Estimates, from a fitted model

# ML-estimated indentation hardness [gigapascals]; ML-estimated Debye characteristic temperature [K]; ML-estimated thermal conductivity κ [W/mK]; ML-estimated highest phonon frequency [meV]; ML-estimated shear modulus [GPa]
LaErBi: 1.78 181 5.7 17.6 28.9
RbGe4TeSe10: 1.33 164 0.66 38.5 10.3
Ta$_3$Ge: 9.4 257 12 25.4 81
Ta6Cu7: 4.32 315 32 29.2 73
HoAuI: 1.81 152 7.9 21.4 17.6
Fe0.81Ni0.19As: 7.6 398 2.6 40.2 80
YSiPt$_3$: 6.4 256 11 45.1 68
EuGe2: 2.27 237 8 27.1 28.4
CeMgRh: 3.42 201 4.1 32.0 23.1
Nb$_3$GaC$_2$: 3.39 540 14 79.8 128
Cd$_3$Ga$_2$Si$_6$S$_{18}$: 3.23 281 1.2 76.2 19.3
Mo$_{0.7848}$Cr$_{0.0872}$Zr$_{0.036}$B$_2$: 19.0 787 37 113 191
Co$_2$MnP: 7.7 461 22 43.7 92
Lu$_3$Ga$_5$S$_{12}$: 4.12 286 2.1 49.6 28.8
SnRe2: 6.7 264 14 26.9 83
WCd2 (Immm): 2.36 243 20 26.0 51